Rough figures, taken from calculations and perturbed at random

We ran approximate HSE on the lanthanum–sulfur complex (La_Hf–S_O) in m-HfO₂ (remark: La_Hf–S_O(+5) may not be converged; the host may rearrange around La_Hf–S_O(+3); the host may rearrange around La_Hf–S_O(+5); a level of La_Hf–S_O may be missing) and found that its transition level (5+/3+) above E_v is 1.14 eV.

When the carbon–lanthanum complex (C_Al–La_Al) in corundum (Al₂O₃) is calculated with approximate HSE, the donor level (+/0) above E_v is 4.54 eV.

When the zinc–vacancy complex (Zn_Ga–V_O) in InGaZnO₄ (space group No. 10) (ordered alloy) is calculated with approximate HSE, the transition level (+/-) above E_v is 2.68 eV.

When a sulfur-on-carbon substitution (S_C) in 4H-SiC (space group No. 186) is calculated with approximate HSE, the donor level (+/0) above E_v is 3.44 eV.

When the fluorine–fluorine complex (F_S–F_S) in molybdenite (MoS₂) (space group No. 194) is calculated with approximate HSE (remark: F_S–F_S(+2) has its parts in two layers), the double donor level (2+/+) above E_v is 0.15 eV.

We ran approximate HSE on the tantalum–vacancy complex (Ta_Hf–V_Hf) in ordered Hf₀.₅Zr₀.₅O₂ (space group No. 7) (ordered alloy) (remark: the host may rearrange around Ta_Hf–v_Hf(0)) and found that its acceptor level (0/-) above E_v is 1.5 eV.

We ran approximate HSE on the arsenic–magnesium complex (As_C–Mg_C) in C (space group No. 227) and found that its acceptor level (0/-) above E_v is 2.98 eV.

When the nitrogen–titanium complex (N_O–Ti_Zr) in baddeleyite (ZrO₂) is calculated with approximate HSE (remark: N_O–Ti_Zr(+5) may not be converged), the transition level (5+/4+) above E_v is 0.92 eV.

We ran approximate HSE on In on Sn's site next to N on O's site in α-SnO (space group P4/nmm) and found that its acceptor level (0/-) above E_v is 0.58 eV.

We ran approximate HSE on the germanium–nitrogen complex (Ge_La–N_O) in A-type La₂O₃ (remark: Ge_La–N_O(+5) may not be converged) and found that its transition level (5+/3+) above E_v is 2 eV.

We ran approximate HSE on the carbon–fluorine complex (C_Ge–Fᵢ) in diamond-cubic Ge (space group No. 227) and found that its transition level (+/-) above E_v is 0.53 eV.

We ran approximate HSE on Al on Si's site next to Hf on Si's site in β-Si3N4 (space group P63/m) (remark: some electrons of Al_Si–Hf_Si(-2) may be the host's own) and found that its double acceptor level (-/2-) above E_v is 5.55 eV.